Compound, Symmetry, System, Theory, Result
Cs2Fe2SbAsO6, P3, -, ML-r²SCAN, "isotopically pure average lattice thermal conductivity at 300 K (r2SCAN, BTE) 1.15 W/(m·K)"
AgInP2O7 (silver indium pyrophosphate), P21/c, T/K = 300, ML-r²SCAN, isotopically pure κ_ph 1.14 W/(m·K)
NaCaBN2, P21/c, T/K = 300, ML-r²SCAN, isotopically pure κ_ph 3.2 W/(m·K)
K4IrS4, C2/m, T/K = 300, ML-r²SCAN, isotopically pure κ_ph 0.91 W/(m·K)